Estimates for ideal, clean interfaces

According to ML-r2SCAN+rVV10, the Gd2BiO2(001) [I4/mmm]/YZn(100) [Pm-3m] interface has an ideal work of separation of 2.71 J m⁻².

According to ML-r2SCAN+rVV10, the Ru2B3(10-10) [P63/mmc]/Y5Si3(10-10) [P63/mcm] interface has an ideal work of separation of 3.85 J m⁻².